Surrogate-model predictions

compound; theory; remark; work of separation W_sep [J m⁻²]
HfIr3(100)/cubic ZnS(110) stack; estimated r²SCAN+rVV10; this method failed a lab check: work of separation; 2.49
BaSe(100)/La2Sn2O7(100) stack; estimated r²SCAN+rVV10; -; 1.17
I-42d CuInTe2(110) on Fm-3m SrS(100); estimated r²SCAN+rVV10; -; 0.39
TmIn3(110)/TaN(11-20) (P-6m2) stack; estimated r²SCAN+rVV10; -; 2.73
Zr(0001) bonded to LaB6(111); estimated r²SCAN+rVV10; this method has passed no lab check, and failed one on pairs that react; 3.04
P4/nmm ZrSiS(001) on Fd-3m Gd2Ti2O7(100); estimated r²SCAN+rVV10; this method failed a lab check: work of separation; 1.12
NiSi2(110)/SiS2(010) stack; estimated r²SCAN+rVV10; this method failed a lab check: work of separation; 0.24
I4/mcm TiSb2(110) on Fm-3m PaAs(100); estimated r²SCAN+rVV10; -; 1.4
P-3m1 BaMg2As2(0001) on P-6m2 InSe(0001); estimated r²SCAN+rVV10; -; 0.32
P6/mmm MgB2(0001) on Pnnm FeAs2(001); estimated r²SCAN+rVV10; this method failed a lab check: work of separation; 3.27
PtTe(0001)/Zr2Ni(110) stack; estimated r²SCAN+rVV10; -; 2.4
Sr2Sn(100)/BiGaO3(100) stack; estimated r²SCAN+rVV10; -; 1.58